# Properties predicted by machine learning for materials that may not exist (not calculations)

Calculations on MgMoN4S4Y4 in Cm with ML-DFT-HSE06 yield an estimated energy band gap of 1.97 eV. With ML-r²SCAN with HSE06 band edges, we obtain for a Si dopant on a Ga site (Si_{Ga}) in ordered Ga0.5Al0.5P in P-4m2 (growth conditions giving the lowest defect formation energy) (remark: further charges may be stable) a defect formation energy E^f for a mid-gap Fermi level of 0.01 eV. With ML-HSE06 + SOC, we obtain for In0.75Al0.25As0.9375P0.0625/In0.5Al0.5As on InP(001) (remark: this method failed a lab check) a valence band offset Ev(In0.75Al0.25As0.9375P0.0625) − Ev(In0.5Al0.5As) of 0.18 eV. With ML-DFT-r2SCAN, we obtain for amorphous B36H34N22C8 at 2.038 g/cm³ (remark: a learned potential made the glass) a static dielectric constant ε0 of 6.10. Calculations on the Ag–Zn antisite pair in Ag7AlZn4 in C2/m (charge: 0) with ML-DFT-r2SCAN yield a close anti-site pair energy of -0.09 eV. With ML-r²SCAN+rVV10, we obtain for the (010) surface of SrCaCl4 in P2/c a γ_surf of 0.36 J m-2. Calculations on iron dissolved at low concentration in cobalt in I-43m with ML-DFT-r2SCAN yield an E_sol relative to the pure solute element of 0.02 eV. With ML-DFT-r2SCAN, we obtain for Al5Ge5Rh6Tm4(110) surface in C222 a γ_surf of 1.56 J m-2. With ML-DD-RSH-CAM, we obtain for a vacancy on the O sublattice (V_{O}) in strontium tungstate in I41/a (remark: further charges may be stable) a (+/0) defect level above the top of the valence band of 4.59 eV. With ML-DFT-r2SCAN, we obtain for Ba16IrO48Ti12Zr3 in R3m a K0 of 133 GPa. With ML-HSE06 + SOC, we obtain for ZnSe/ZnS0.4375Te0.5625 on InP(001) (remark: this method failed a lab check) a conduction band offset Ec(ZnS0.4375Te0.5625) − Ec(ZnSe) of 0.37 eV. Calculations on a-Ge–As–Te–S (30 at.% Ge, 5 at.% As, 37 at.% Te and 28 at.% S) with ML-r²SCAN+rVV10 (remark: a learned potential made the glass) yield an E_form of -0.07 eV/atom.